Neural-network predictions for real and hypothetical materials:

InGaP (56.25% In)–HgZnS (50% Hg) heterointerface grown on InAs(110); ML-HSE06 with spin–orbit coupling (remark: this method failed a lab check); barrier height for electrons going from In₀.₅₆₂₅Ga₀.₄₃₇₅P to Hg₀.₅Zn₀.₅S -0.4 eV
In0.4375Ga0.5625As/In0.375Al0.25Ga0.375As on InP(001); ML-HSE06 with spin–orbit coupling (remark: this method failed a lab check); barrier height for electrons going from In₀.₄₃₇₅Ga₀.₅₆₂₅As to In₀.₃₇₅Al₀.₂₅Ga₀.₃₇₅As 0.3 eV
GaAsSb (87.5% Sb)–AlP heterointerface grown on InP(001); ML-HSE06 with spin–orbit coupling (remark: this method failed a lab check); barrier height for electrons going from GaAs₀.₁₂₅Sb₀.₈₇₅ to AlP -0.5 eV
In₀.₄₃₇₅Ga₀.₅₆₂₅P₀.₄₃₇₅Sb₀.₅₆₂₅–Al₀.₅Ga₀.₅As₀.₄₃₇₅Sb₀.₅₆₂₅ heterointerface grown on InP(001); ML-HSE06 with spin–orbit coupling (remark: this method failed a lab check); barrier height for electrons going from In₀.₄₃₇₅Ga₀.₅₆₂₅P₀.₄₃₇₅Sb₀.₅₆₂₅ to Al₀.₅Ga₀.₅As₀.₄₃₇₅Sb₀.₅₆₂₅ 0.4 eV
GaPSb (87.5% Sb)–In₀.₁₂₅Al₀.₈₇₅As₀.₅Sb₀.₅ heterointerface grown on AlAs₀.₃₇₅Sb₀.₆₂₅(001); ML-HSE06 with spin–orbit coupling (remark: this method failed a lab check); barrier height for electrons going from GaP₀.₁₂₅Sb₀.₈₇₅ to In₀.₁₂₅Al₀.₈₇₅As₀.₅Sb₀.₅ 0.2 eV
In₀.₃₁₂₅Ga₀.₆₈₇₅As₀.₁₈₇₅Sb₀.₈₁₂₅–In₀.₅₆₂₅Ga₀.₄₃₇₅As₀.₂₅Sb₀.₇₅ heterointerface grown on InP(001); ML-HSE06 with spin–orbit coupling (remark: this method failed a lab check); barrier height for electrons going from In₀.₃₁₂₅Ga₀.₆₈₇₅As₀.₁₈₇₅Sb₀.₈₁₂₅ to In₀.₅₆₂₅Ga₀.₄₃₇₅As₀.₂₅Sb₀.₇₅ -0.1 eV
InAlAs (56.25% In)–InGaP (62.5% In) heterointerface grown on AlAs₀.₃₇₅Sb₀.₆₂₅(001); ML-HSE06 with spin–orbit coupling (remark: this method failed a lab check); barrier height for electrons going from In₀.₅₆₂₅Al₀.₄₃₇₅As to In₀.₆₂₅Ga₀.₃₇₅P 0.0 eV
ZnO–In₀.₁₈₇₅Al₀.₅Ga₀.₃₁₂₅N heterointerface grown on GaN(0001); ML-HSE06 with spin–orbit coupling (remark: this method failed a lab check); barrier height for electrons going from ZnO to In₀.₁₈₇₅Al₀.₅Ga₀.₃₁₂₅N 0.4 eV
InAs–GaAsP (18.75% P) heterointerface grown on InP(001); ML-HSE06 with spin–orbit coupling (remark: this method failed a lab check); barrier height for electrons going from InAs to GaAs₀.₈₁₂₅P₀.₁₈₇₅ 0.5 eV
ZnTe–ZnMgTe (50% Zn) heterointerface grown on ZnTe(001); ML-HSE06 with spin–orbit coupling (remark: this method failed a lab check); barrier height for electrons going from ZnTe to Zn₀.₅Mg₀.₅Te 0.1 eV
In₀.₁₈₇₅Ga₀.₈₁₂₅As₀.₁₈₇₅Sb₀.₈₁₂₅–GaAs heterointerface grown on GaSb(110); ML-HSE06 with spin–orbit coupling (remark: this method failed a lab check); barrier height for electrons going from In₀.₁₈₇₅Ga₀.₈₁₂₅As₀.₁₈₇₅Sb₀.₈₁₂₅ to GaAs -0.7 eV
ZnTe–InAlAs (37.5% In) heterointerface grown on Zn₀.₅Cd₀.₃₁₂₅Mg₀.₁₈₇₅Te(001); ML-HSE06 with spin–orbit coupling (remark: this method failed a lab check); barrier height for electrons going from ZnTe to In₀.₃₇₅Al₀.₆₂₅As -0.8 eV
SiGe (6.25% Ge)–InGaAs (12.5% In) heterointerface grown on Si₀.₇₅Ge₀.₂₅(001); ML-HSE06 with spin–orbit coupling (remark: this method failed a lab check); barrier height for electrons going from Si₀.₉₃₇₅Ge₀.₀₆₂₅ to In₀.₁₂₅Ga₀.₈₇₅As 0.4 eV
Ge/Al0.3125Ga0.6875As on In0.1875Al0.8125As(110); ML-HSE06 with spin–orbit coupling (remark: this method failed a lab check); barrier height for electrons going from Ge to Al₀.₃₁₂₅Ga₀.₆₈₇₅As 0.3 eV
Hg0.5Cd0.5S/Al0.25Ga0.75As0.375P0.625 on Hg0.5Cd0.5S(001); ML-HSE06 with spin–orbit coupling (remark: this method failed a lab check); barrier height for electrons going from Hg₀.₅Cd₀.₅S to Al₀.₂₅Ga₀.₇₅As₀.₃₇₅P₀.₆₂₅ 1.0 eV
In₀.₆₈₇₅Al₀.₃₁₂₅As₀.₁₂₅Sb₀.₈₇₅–AlSb heterointerface grown on GaSb(001); ML-HSE06 with spin–orbit coupling (remark: this method failed a lab check); barrier height for electrons going from In₀.₆₈₇₅Al₀.₃₁₂₅As₀.₁₂₅Sb₀.₈₇₅ to AlSb 0.4 eV
InAsP (81.25% P)–In₀.₄₃₇₅Al₀.₅₆₂₅As₀.₁₂₅Sb₀.₈₇₅ heterointerface grown on InAs(001); ML-HSE06 with spin–orbit coupling (remark: this method failed a lab check); barrier height for electrons going from InAs₀.₁₈₇₅P₀.₈₁₂₅ to In₀.₄₃₇₅Al₀.₅₆₂₅As₀.₁₂₅Sb₀.₈₇₅ 0.9 eV
InP–Al₀.₀₆₂₅Ga₀.₉₃₇₅As₀.₁₂₅Sb₀.₈₇₅ heterointerface grown on InAs₀.₆₂₅P₀.₃₇₅(001); ML-HSE06 with spin–orbit coupling (remark: this method failed a lab check); barrier height for electrons going from InP to Al₀.₀₆₂₅Ga₀.₉₃₇₅As₀.₁₂₅Sb₀.₈₇₅ 0.4 eV
GaAs0.375Sb0.625/GaAs0.125Sb0.875 on In0.125Al0.875Sb(001); ML-HSE06 with spin–orbit coupling (remark: this method failed a lab check); barrier height for electrons going from GaAs₀.₃₇₅Sb₀.₆₂₅ to GaAs₀.₁₂₅Sb₀.₈₇₅ 0.2 eV
SiGe (25% Ge)–SiGe (40.625% Ge) heterointerface grown on Si(001); ML-HSE06 with spin–orbit coupling (remark: this method failed a lab check); barrier height for electrons going from Si₀.₇₅Ge₀.₂₅ to Si₀.₅₉₃₇₅Ge₀.₄₀₆₂₅ 0.1 eV
AlGaSb (18.75% Al)–In₀.₁₂₅Al₀.₆₂₅Ga₀.₂₅As₀.₆₂₅Sb₀.₃₇₅ heterointerface grown on InP(001); ML-HSE06 with spin–orbit coupling (remark: this method failed a lab check); barrier height for electrons going from Al₀.₁₈₇₅Ga₀.₈₁₂₅Sb to In₀.₁₂₅Al₀.₆₂₅Ga₀.₂₅As₀.₆₂₅Sb₀.₃₇₅ 0.0 eV
GaAs–MgS₀.₆₂₅Se₀.₁₂₅Te₀.₂₅ heterointerface grown on Si₀.₈₇₅Sn₀.₁₂₅(110); ML-HSE06 with spin–orbit coupling (remark: this method failed a lab check); barrier height for electrons going from GaAs to MgS₀.₆₂₅Se₀.₁₂₅Te₀.₂₅ 0.4 eV
In0.4375Ga0.5625P/Al0.75Ga0.25As on Al0.625Ga0.375As(001); ML-HSE06 with spin–orbit coupling (remark: this method failed a lab check); barrier height for electrons going from In₀.₄₃₇₅Ga₀.₅₆₂₅P to Al₀.₇₅Ga₀.₂₅As 0.1 eV
InPSb (43.75% Sb)–GaP heterointerface grown on AlP₀.₁₂₅Sb₀.₈₇₅(001); ML-HSE06 with spin–orbit coupling (remark: this method failed a lab check); barrier height for electrons going from InP₀.₅₆₂₅Sb₀.₄₃₇₅ to GaP -0.2 eV